Surrogate-model predictions

{"formula": "orthorhombic YGe (001)/cubic AgBr (110)", "xc": "ML-predicted r2SCAN+rVV10", "remark": "this method failed a lab check: work of separation", "work of separation [J/m²]": 1.5}
{"formula": "tetragonal MnGa (001)/trigonal Ni2In3 (01-11)", "xc": "ML-predicted r2SCAN+rVV10", "work of separation [J/m²]": 2.63}
{"formula": "orthorhombic Ni3B (010)/orthorhombic ZrSi (010)", "xc": "ML-predicted r2SCAN+rVV10", "work of separation [J/m²]": 4.79}
{"formula": "Imm2 Cu2GeTe3(010) on P42/mnm IrO2(110)", "xc": "ML-predicted r2SCAN+rVV10", "work of separation [J/m²]": 1.07}